| Compound | Space group | System | Theory | Remark | Ionization energy [eV] |
|---|---|---|---|---|---|
| Ca₂TmTaO₆(101̄) slab | P2₁/c | from the bulk band edges | ML-HSE06 hybrid DFT | 4f levels left out | 7.17 |
| Ca2ZnCrN4 | Pmn21 | (110) surface, from the bulk band edges | ML-r2SCAN meta-GGA | - | 3.08 |
| Cs₄CdP₂(101̄1) slab | R3̄m | from the bulk band edges | ML-HSE06 hybrid DFT | - | 2.14 |
| Mg₃In₃CoH₁₄Ru(112̄0) slab | P6₃/mmc | from the bulk band edges | ML-HSE06 hybrid DFT | - | 5.41 |
| KScW2O8 | P1 | (11-2) surface, from the bulk band edges | ML-r2SCAN meta-GGA | - | 7.84 |
| AgBiF₄(101) slab | P4/mmm | from the bulk band edges | ML-r2SCAN meta-GGA | - | 6.41 |
| La3SiP4F | Pnma | (100) surface, from the bulk band edges | ML-r2SCAN meta-GGA | - | 4.38 |
| ordered GaSe₀.₂₅S₀.₇₅(112̄2) slab | P6₃/mmc | from the bulk band edges | ML-r2SCAN+rVV10 | - | 5.52 |
| Sr₄Li₃U₂Tl₃S₁₂(110) slab | C2 | from the bulk band edges | ML-r2SCAN meta-GGA | - | 4.85 |
| Li5NbO5 | P-1 | (201) surface, from the bulk band edges | ML-HSE06 hybrid DFT | - | 6.50 |
| Cu₂MnHfS₄(311̄) slab | Pm | from the bulk band edges | ML-r2SCAN+rVV10 | - | 5.23 |
| CaBiFeS₆(21̄1̄2) slab | P3̄1c | from the bulk band edges | ML-HSE06 hybrid DFT | - | 5.93 |
| terbium(III) sulfide (Tb₂S₃) | Fddd | (103)-oriented surface, from the bulk band edges | ML-r2SCAN meta-GGA | 4f levels left out | 5.78 |
| Sr₃AlGaAs₂P₂(11̄0) slab | P1̄ | from the bulk band edges | ML-HSE06 hybrid DFT | - | 3.88 |
| CsGe₂Cl₅(112) slab | I4/mcm | from the bulk band edges | ML-HSE06 hybrid DFT | - | 6.69 |
| Ba₆Er₈GeSbO₂₁(212) slab | P1̄ | from the bulk band edges | ML-r2SCAN meta-GGA | 4f levels left out | 2.80 |
| InGa5S6 | Cm | (110) surface, from the bulk band edges | ML-r2SCAN meta-GGA | - | 5.68 |
| Be₂FeO₃F(101̄2) slab | P3̄m1 | from the bulk band edges | ML-HSE06 hybrid DFT | - | 8.29 |
| Lu₂Ti₂Te₇(010) slab | C2/m | from the bulk band edges | ML-r2SCAN meta-GGA | - | 5.23 |
| YCuO₂(101̄1) slab | P6₃/mmc | from the bulk band edges | ML-r2SCAN meta-GGA | - | 3.38 |
| silver tellurate (Ag₂TeO₄) | C2/c | (221)-oriented surface, from the bulk band edges | ML-r2SCAN meta-GGA | - | 6.17 |
| CdSb₂S₄(100) slab | C2/m | from the bulk band edges | ML-HSE06 hybrid DFT | - | 5.62 |
| MgSc2O4 | Fd-3m | (110) surface, from the bulk band edges | ML-HSE06 hybrid DFT | - | 6.81 |
| GeV₂MoO₁₀(001) slab | P4/n | from the bulk band edges | ML-HSE06 hybrid DFT | - | 9.31 |
| Li2BeGeO4 | I-4 | (120) surface, from the bulk band edges | ML-HSE06 hybrid DFT | - | 8.11 |
| PbSc2S4 | Fd-3m | (100) surface, from the bulk band edges | ML-HSE06 hybrid DFT | - | 5.58 |
| gadolinium oxyselenide (Gd₂O₂Se) | P3̄m1 | (011̄3)-oriented surface, from the bulk band edges | ML-HSE06 hybrid DFT | - | 5.40 |
| Fr₂KCuF₆(110) slab | Fm3̄m | from the bulk band edges | ML-r2SCAN meta-GGA | - | 7.26 |
| Tm(SbO₃)₃(001) slab | P2₁/c | from the bulk band edges | ML-HSE06 hybrid DFT | 4f levels left out | 7.94 |
| Ba₉Sb₂Te₆(21̄1̄2) slab | P3̄1m | from the bulk band edges | ML-r2SCAN+rVV10 | - | 3.61 |
| Cd2SiO4 | P21/c | (10-1) surface, from the bulk band edges | ML-r2SCAN meta-GGA | - | 6.94 |
| KY₂CuS₄(010) slab | Cmcm | from the bulk band edges | ML-r2SCAN meta-GGA | - | 2.68 |